Estimates, from a fitted model

For each compound: ML-estimated band-gap energy [electron-volts]; ML-estimated Young's modulus [GPa]; ML-estimated volume per atom [Å³]; ML-estimated thermal conductivity [W/mK]; ML-estimated zero-frequency dielectric constant
MnZnSe2 2.9, 53, 24.0, 3.8, 9.0
Se₄SnAg₂Pt 0.8, 38.6, 24.8, 0.61, 13.8
H₄.₅C₃₀F₁₃.₅ 2.6, 14.6, 11.21, 3.5, 3.54
Ho₂HfH₂Se₄ 1.4, 95, 19.34, 1.9, 20.2
RbHSe 3.6, 17.0, 27.7, 1.5, 6.2
KCrBrO₃ 2.0, 20.8, 20.0, 1.5, 6.3
K₂CdP₂S₆ 3.2, 26.8, 25.3, 1.0, 8.5
MnTaBiO₆ 1.8, 170, 12.50, 2.0, 58
Cs₂AgAsBr₆ 2.2, 25.6, 33.8, 0.42, 12.7
Ca12LaFe3N12 1.0, 106, 16.68, 3.0, 17.7
potassium hexahydridoaluminate 4.1, 35.4, 15.42, 2.5, 7.3
PrZn3InTe3S3 1.6, 58, 25.8, 0.8, 14.5
Ge₀.₉₇Ti₀.₀₃O₂ 4.6, 146, 11.90, 19, 9.9
Ga2SiPbO6 4.0, 128, 12.52, 2.4, 18.0
TlAuSe₃.₂₅S₀.₇₅ 1.3, 27.1, 26.6, 0.58, 19.3
Pt₀.₉Ni₀.₁As₂ 0.46, 222, 17.47, 10, 28.2